# Predictions of a model fitted to DFT for known or invented materials

ML-r2SCAN+rVV10 run on amorphous In₂₇Si₇.₃Ga₄.₂O₆₁.₅ (remark: a learned potential made the glass) finished: Young's modulus = 99 GPa
ML-r2SCAN with HSE06 band edges run on c-BN(110) contacted by ZrIr₃ (remark: this method failed a lab check) finished: n-SBH = 3.0 eV
ML-HSE run on PdIrSnCoFe (space group P1) finished: predicted bandgap energy = 0.0 eV
ML-r2SCAN+rVV10 with HSE06 band edges run on rhombohedral MoB₂(101̄4)/thortveitite-type In₂Si₂O₇(010) interface (remark: this method failed a lab check) finished: n-SBH = 0.9 eV